Slide 4: Ca3P [P6_3/mmc, hexagonal] at a glance
ML-estimated elastic constant C12: 18.8 GPa